Estimates for ideal, clean interfaces

[ML-estimated r2SCAN+rVV10] P6_3/mmc Ti2InN(0001) on Fd-3m YRh2(100): interface separation energy = 4.2 J/m2
[ML-estimated r2SCAN+rVV10] Pnma NiSi(011) on Cmc2_1 Rb2Se3(110) (remark: this method failed a lab check: work of separation): interface separation energy = 0.7 J/m2
[ML-estimated r2SCAN+rVV10] P4/nmm Ta2Se(001) on P-3m1 Ti2O(10-10): interface separation energy = 2.2 J/m2
[ML-estimated r2SCAN+rVV10] P6_3/mmc Mg(10-10) on Pm-3m ScPt(110): interface separation energy = 1.9 J/m2
[ML-estimated r2SCAN+rVV10] Pm-3n W(110) on P3_121 AlAsO4(01-12) (remark: this method failed a lab check: work of separation): interface separation energy = 3.1 J/m2
[ML-estimated r2SCAN+rVV10] Pnma LaScO3(111) on Pmn2_1 Ag3AsS4(010): interface separation energy = 0.7 J/m2
[ML-estimated r2SCAN+rVV10] Fm-3m Pt(100) on F-43m ZnSe(100) (remark: this method failed a lab check: work of separation): interface separation energy = 2.5 J/m2
[ML-estimated r2SCAN+rVV10] I4/mcm Nb5Ge3(101) on P6_3/mmc AlTi4N3(0001): interface separation energy = 4.6 J/m2
[ML-estimated r2SCAN+rVV10] Os(0001) on KCl(110) (rock salt structure) (remark: this method failed a lab check: a work of adhesion's change between two substrates): work of interfacial separation per unit area = 0.6 J/m2
[ML-estimated r2SCAN+rVV10] F-43m LiAlSi(100) on I-42m Cu2CdSiTe4(001): interface separation energy = 1.6 J/m2
[ML-estimated r2SCAN+rVV10] F-43m NbFeSb(110) on R-3m Ba2NF(10-14): interface separation energy = 1.5 J/m2
[ML-estimated r2SCAN+rVV10] Immm Ti3B4(001) on I41/amd TbPO4(110) (remark: this method failed a lab check: work of separation): interface separation energy = 1.6 J/m2
[ML-estimated r2SCAN+rVV10] Pm-3m SrMg(100) on P6_3/mmc Tb(10-10): interface separation energy = 1.8 J/m2
[ML-estimated r2SCAN+rVV10] P6_3mc PbI2(0001) on R-3m AgInO2(01-12): interface separation energy = 0.3 J/m2
[ML-estimated r2SCAN+rVV10] P4/nmm TaMoN(001) on Fm-3m NaBr(100) (remark: this method failed a lab check: work of separation): interface separation energy = 0.6 J/m2
[ML-estimated r2SCAN+rVV10] Ir(001) on Y2Si2O7(110) (thortveitite structure) (remark: this method failed a lab check: a work of adhesion's change between two substrates): work of interfacial separation per unit area = 1.4 J/m2